Estimates for ideal, clean interfaces

| Compound | Theory | Remark | Work of separation [J m⁻²] |
|---|---|---|---|
| R-3m PtCoO2(01-12) on Pbca PdSe2(001) | ML-predicted r²SCAN+rVV10 | this method failed a lab check: work of separation | 0.98 |
| NbAs(001) (I4<sub>1</sub>md) deposited on YNi<sub>2</sub>(100) (Fd-3m) | ML-predicted r²SCAN+rVV10 | - | 3.78 |